Rough figures, taken from calculations and perturbed at random

{"compound": "baddeleyite-type HfO2", "system": "H_i defect adjacent to Y at a site normally held by Hf", "method": "approximate HSE06", "thermodynamic 0/-2 level above the valence band [eV]": 4.1}